Ca12LaGa3N12 in C2/m; ML-DFT-r2SCAN; hole effective mass m_p* 2.66 m₀
Pt6AgIn8 in R-3; ML-DFT-r2SCAN; intrinsic resistivity at 300 K 10.3 micro-ohm cm
RhGeS2 in C2/m; ML-r2SCAN+U+rVV10; modulus of rigidity (G) 43.6 GPa
platinum(111) on a lanthanum phosphate (010) substrate; ML-r2SCAN+rVV10 with HSE06 band edges; n-type barrier height 4.60 eV
Ca5N in Pmmm; ML-DFT-r2SCAN; heat of formation -0.40 eV per atom
TaCr3Ir4 in I4/mmm; ML-DFT-r2SCAN; modulus of rigidity (G) 138 GPa
amorphous SiO2/HfO2 with an oxide layer of Rb; ML-DFT-r2SCAN (remark: a learned potential made the glass; this method failed a lab check; the HfO2 is largely crystalline); ΔV_th -2.192 V
Y2MgAu4Al3 in P-4m2; ML-DFT-r2SCAN; modulus of rigidity (G) 30.8 GPa